Calculated results with some random noise added

Crystal & Symmetry & System & Functional & Remark & Result \\
\hline
Al2O3 & R-3c & interstitial Sb diffusion, corundum, charge +5 & approximate r2SCAN & In r2SCAN a form with the displaced host atom further from the guest, or the host further rearranged, lies up to 0.7 eV below the lowest compact form & activation energy for migration (in all three dimensions) 4.35 eV \\
Si & Fd-3m & Ge on interstitial sites in charge state 0, diamond-cubic & approximate r2SCAN & - & migration barrier (in all three dimensions) 0.67 eV \\
Rh & - & In_Rh-V_Rh pair, fcc & approximate r2SCAN & - & hopping barrier for long-range diffusion (in all three dimensions) 2.07 eV \\
zinc-blende ZnTe & - & interstitial Zr atoms, q = +2, unpaired electrons: 2 & approximate r2SCAN & The search reached its limit of time before it had tried every likely hop, so a lower path is likelier than usual; If the spin changes on the way, to 0 unpaired electrons, the barrier in r2SCAN could be as low as 1.25 eV & diffusion barrier (in all three dimensions) 1.84 eV \\
Y2O3 & - & interstitial Pd atoms [0], bixbyite & approximate r2SCAN & - & diffusion barrier (in all three dimensions) 0.1 eV \\
InP & F-43m & gallium migration by the interstitial mechanism, zinc-blende, charge +1 & approximate r2SCAN & - & rate-limiting migration barrier (in all three dimensions) 0.81 eV \\
TiO2 & P42/mnm & interstitial F atoms carrying total charge +1, rutile & approximate r2SCAN & At the highest saddle the closed shell isn't the lowest electronic state & activation energy for migration (along [1 -1 0]) 2.68 eV \\
rhombohedral YOF & - & Ni interstitial in charge state 0 & approximate HSE06 & - & migration barrier (within the (0 0 1) plane) 0.83 eV \\
YF3 & - & Zn(i)^0, orthorhombic & approximate r2SCAN & - & migration energy (along [0 1 0]) 0.69 eV \\
litharge-type SnO & - & +1 state of In interstitial & approximate r2SCAN & - & kinetic barrier to long-range diffusion (within the (0 0 1) plane) 0.42 eV \\
ZrO2 & P21/c & N interstitial with charge +3, monoclinic & approximate r2SCAN & - & migration barrier (within the (1 0 0) plane) 1.86 eV \\
crystalline InGaZnO4, with Ga and Zn ordered in rows & - & interstitially diffusing Ta carrying total charge +5 & approximate r2SCAN & The r2SCAN search in the smaller supercell gave a path whose top lies 0.4 eV above this path's highest saddle in that same cell; In r2SCAN a form with the displaced host atom further from the guest, or the host further rearranged, lies up to 1.2 eV below the lowest compact form & migration barrier (along [0 1 0]) 1.51 eV \\
ZnSe & F-43m & migration of interstitial Sn, zinc-blende, charge 0 & approximate r2SCAN & - & migration barrier (in all three dimensions) 0.38 eV \\
fluorite CaF2 & - & interstitially diffusing O [0] & approximate r2SCAN & - & rate-limiting migration barrier (in all three dimensions) 0.62 eV \\
garnet Y3Al5O12 & - & Sb(i) in charge state +5 & approximate r2SCAN & In r2SCAN a form with the displaced host atom further from the guest, or the host further rearranged, lies up to 0.6 eV below the lowest compact form & migration enthalpy (in all three dimensions) 2.58 eV \\
HfO2 & Pca21 & calcium migration by the interstitial mechanism, polar orthorhombic, charge +2 & approximate HSE06 & r2SCAN's barrier changed by +0.47 eV from the smaller supercell to the larger, so it may not be converged in the cell's size & migration barrier (along [0 0 1]) 1.92 eV \\